Rough figures, taken from calculations and perturbed at random

| Crystal | Space group | Case | Method | Remark | Result |
|---|---|---|---|---|---|
| 4H-SiC | - | interstitial Mg atoms in charge state +2 | approximate r2SCAN | - | diffusion barrier (within the (0 0 1) plane) 2.49 eV |
| monoclinic HfO2 | - | first-neighbour pair formed by S substituting for O and the W-on-Hf substitution | approximate HSE06 | some electrons of S_O–W_Hf(-4) may be the host's own; some electrons of W_Hf(-3) may be the host's own; a level of S_O–W_Hf may be missing | binding energy for E_F pinned at the conduction band's bottom 0.96 eV |
| wurtzite AlN | - | Li_Al-Sc_Al complex | approximate HSE06 | - | charge-conserving binding energy for Li_Al(-2) + Sc_Al(0) → Li_Al–Sc_Al(-2) -0.17 eV |
| α-quartz SiO2 | - | H_i, q = -1 | approximate r2SCAN | - | activation energy for migration (along [0 0 1]) 0.6 eV |
| α-Al2O3 | - | Hf on Al's site | approximate HSE06 | some electrons of Hf_Al(-2) may be the host's own | -1/-2 charge-state transition energy above the VBM 7.95 eV |
| SiGe, ordered as zinc blende (the real alloy is random) | - | interstitial H next to interstitial H | approximate HSE06 | - | binding energy (positive if they attract) (H_i(-1) + H_i(+1) → H_i–H_i(0)) 1.81 eV |
| bixbyite Y2O3 | - | single Y vacancy and a single Ca atom replacing Y on neighbouring sites | approximate HSE06 | - | binding energy of the complex formed via Ca_Y(-1) + v_Y(-2) → Ca_Y–v_Y(-3) -0.07 eV |
| β-Ga2O3 | - | complex of Be substituting for Ga and a Mg atom occupying a Ga site | approximate HSE06 | - | binding energy when E_F lies at mid-gap -0.66 eV |
| silicon | - | nearest-neighbour configuration of Li at an interstitial site and Pt at a site normally held by Si | approximate HSE06 | - | reaction energy gain for Pt_Si(0) + Li_i(+1) → Pt_Si–Li_i(+1) 0.66 eV |
| wurtzite GaN | - | F_N-Sc_Ga complex | approximate HSE06 | - | binding energy of the +2 complex 0.06 eV |
| germanium | - | substitutional As on the Ge site in the first coordination shell of one Sb atom in place of a host Ge atom | approximate HSE06 | - | energy lowering upon pairing, As_Ge(+1) + Sb_Ge(+1) + 2 e⁻ → As_Ge–Sb_Ge(0) 0.23 eV |
| HfZrO4 | Pc | complex of an empty Zr lattice site and a vacancy left by a missing O atom at nearest-neighbour separation, an ordered alloy | approximate HSE06 | the host may rearrange around v_O–v_Zr(0) | ε(0/-2) − E_V 1.41 eV |